crystal, space group, system, method, remark, result
SrSeO₃, P2₁/m, "(001) face, from the bulk band edges", ML-HSE06 hybrid DFT, -, valence band maximum below the vacuum level 6.5 eV
cubic HfO₂(110) with an orthorhombic Ag₃Sn(001) overlayer, -, -, ML-r2SCAN+rVV10 with HSE06 band edges, this method failed a lab check, electron barrier height 2.2 eV
ordered In₀.₇₅Al₀.₂₅As, P4̄3m, As-on-Al antisite defect (AsAl), ML-r2SCAN with HSE06 band edges, further charges may be stable, (0/1+) defect level above the top of the valence band 0.8 eV
Mn₅Si₂O₁₂, Pbcn, -, ML-HSE06 hybrid DFT, without LO-TO splitting, highest optical phonon frequency at Γ 1041 1/cm